1. monoclinic Sr6Bi2AsN (P21/c), lead replacing bismuth (Pb_Bi): ML-DFT-HSE06 (remark: further charges may be stable) transition level above valence band (0/-1) 0.44 eV
2. TlBeCrS3 (Cmcm), Pb on Tl's site: ML-r2SCAN+rVV10 with HSE06 band edges (remark: further charges may be stable) transition level above valence band (0/-1) 1.62 eV
3. trigonal AgScP2Se6 (P-31c), nitrogen replacing selenium (N_Se): ML-r2SCAN+rVV10 with HSE06 band edges (remark: further charges may be stable) transition level above valence band (0/-1) 0.35 eV
4. tetragonal InAlAs2 (I-42d), nickel replacing indium (Ni_In): ML-DFT-HSE06 (remark: further charges may be stable) transition level above valence band (0/-1) 0.32 eV
5. Cu2CdSiSeS3 (Cm), N on Se's site: ML-DD-RSH-CAM (remark: further charges may be stable) transition level above valence band (0/-1) 1.25 eV
6. monoclinic K2NaLa2V3O12 (C2/c), oxygen vacancy (Vac_O): ML-DFT-HSE06 (remark: further charges may be stable) transition level above valence band (0/-1) 4.85 eV
7. corundum-type Mg4Nb2O9, titanium replacing niobium (Ti_Nb): ML-DFT-HSE06 (remark: further charges may be stable) transition level above valence band (0/-1) 0.91 eV
8. HoAsO4 (I41/amd), C on As's site: ML-DFT-HSE06 (remark: further charges may be stable; 4f levels left out) transition level above valence band (0/-1) 1.70 eV
9. melilite-type Ba2MgGe2O7, nitrogen replacing oxygen (N_O): ML-DFT-HSE06 (remark: further charges may be stable) transition level above valence band (0/-1) 2.44 eV
10. Cu2BeSiSe4 (I-42m), In on Cu's site: ML-r2SCAN with HSE06 band edges (remark: further charges may be stable) transition level above valence band (0/-1) 1.56 eV
11. β-NaFeO2-type CdGeN2, gallium replacing germanium (Ga_Ge): ML-DFT-HSE06 (remark: further charges may be stable) transition level above valence band (0/-1) 0.44 eV
12. CuP10 (P-1), C on P's site: ML-r2SCAN+rVV10 with HSE06 band edges (remark: further charges may be stable) transition level above valence band (0/-1) 0.53 eV